Machine-learning estimates, not calculations

* zinc-blende InP (F-43m), Be on In's site next to interstitial Be: surrogate hybrid DFT (HSE06) binding energy (positive if they attract) (Fermi level at the conduction band's bottom) 1.14 eV
* Si2N2O (Cmc21), Zn on Si's site next to interstitial Co: ML-hybrid DFT (HSE06) binding energy (positive if they attract) (Zn_Si(-2) + Co_i(+1) → Zn_Si–Co_i(-1)) 2.24 eV
* B3 aluminium arsenide, N interstitial defect adjacent to As-site P: estimated hybrid DFT (HSE06) binding energy (positive if they attract) (Fermi level at the valence band's top) 0.49 eV
* magnesium monoxide (MgO) (Fm-3m), vacancy on the O sublattice adjacent to Mg-site P: surrogate hybrid DFT (HSE06) binding energy (positive if they attract) (P_Mg(-1) + v_O(0) → P_Mg–v_O(-1)) 1.1 eV
* monoclinic zirconium oxide (P21/c), O-site Te adjacent to Zr-site Ge: surrogate hybrid DFT (HSE06) binding energy (positive if they attract) (Ge_Zr(0) + Te_O(+2) → Ge_Zr–Te_O(+2)) 1.72 eV
* h-BN (P63/mmc), B on N's site next to Ca on B's site: estimated hybrid DFT (HSE06) binding energy (positive if they attract) (Fermi level at mid-gap) 1.58 eV
* alpha-quartz silicon(IV) oxide (P3221), Si-site Sc adjacent to Si-site Re: ML-hybrid DFT (HSE06) binding energy (positive if they attract) (Re_Si(+2) + Sc_Si(0) → Re_Si–Sc_Si(+2)) 2.13 eV
* ferroelectric orthorhombic hafnium dioxide, native O interstitial adjacent to a Cu interstitial defect: ML-estimated hybrid DFT (HSE06) binding energy (positive if they attract) (between neutral defects) 3.89 eV
* beta-trisilicon tetranitride, Si-site Re adjacent to Si-site C: ML-predicted hybrid DFT (HSE06) binding energy (positive if they attract) (between neutral defects) 0.85 eV
* alpha-Al2O3 (R-3c), Ga on O's site next to Li on Al's site: ML-hybrid DFT (HSE06) binding energy (positive if they attract) (Ga_O(0) + Li_Al(-2) → Ga_O–Li_Al(-2)) 0.48 eV
* diamond cubic elemental silicon (Fd-3m), C on a lattice site adjacent to Ag on a lattice site: ML-estimated hybrid DFT (HSE06) binding energy (positive if they attract) (Ag_Si(+1) + C_Si(0) → Ag_Si–C_Si(+1)) 0.72 eV
* zircon-type hafnium(IV) silicate, O-site Cl adjacent to Si-site Al: surrogate hybrid DFT (HSE06) binding energy (positive if they attract) (Al_Si(+1) + Cl_O(+2) → Al_Si–Cl_O(+3)) 1.21 eV
* 2H-MoS2 (P63/mmc), La on Mo's site next to interstitial C: estimated hybrid DFT (HSE06) binding energy (positive if they attract) (between neutral defects) 1.61 eV
* hafnium zirconate (HfZrO4) (Pc), Hf-site Na adjacent to O-site F, ordered alloy: surrogate hybrid DFT (HSE06) binding energy (positive if they attract) (F_O(+1) + Na_Hf(0) → F_O–Na_Hf(+1)) 0.7 eV
* bixbyite scandium(III) oxide, vanadium interstitial defect adjacent to Sc-site Al: surrogate hybrid DFT (HSE06) binding energy (positive if they attract) (Al_Sc(0) + vanadium_i(+2) → Al_Sc–vanadium_i(+2)) 0.59 eV
* InGaZnO4 (P2/m), F on O's site next to P on O's site, an ordered alloy: surrogate hybrid DFT (HSE06) binding energy (positive if they attract) (Fermi level at the valence band's top) -1.65 eV